Learned estimates of DFT results for possibly hypothetical materials:

[ML-r2SCAN+rVV10] monolayer WS2 on Bi(01-12): unrelaxed work of separation = 0.34 J/m²
[ML-DFT-r2SCAN] NbN/Ga2AsP(110) metal-semiconductor junction: interface energy = 0.79 J/m²
[ML-DFT-HSE06] strontium hafnium tin oxide Sr4Hf3SnO12 (#2), Cl_O defect (remark: further charges may be stable): transition level above valence band (+1/0) = 5.10 eV
[ML-RPBE] ordered Ba0.75Sr0.25Cu (10-13) (#194): adsorption energy of H by RPBE = -0.42 eV
[ML-r2SCAN+rVV10] palladium cobalt fluoride PdCoF7 (#15): bulk modulus = 42.4 GPa
[ML-r2SCAN+rVV10] lutetium gallium selenide LuGaSe3 (#11): mean electron mass = 0.44 m_e
[ML-r2SCAN+rVV10 with HSE06 band edges] CdHgBi2Se5 (Pmma), Hg on Bi's site (remark: further charges may be stable): transition level above valence band (0/-1) = 0.10 eV
[ML-r2SCAN+rVV10, quasi-harmonic to first order] yttrium tantalum cobalt antimonide YTaCo2Sb2 (#31): mean linear thermal expansion at 300 K by r2SCAN = 7.7 10⁻⁶/K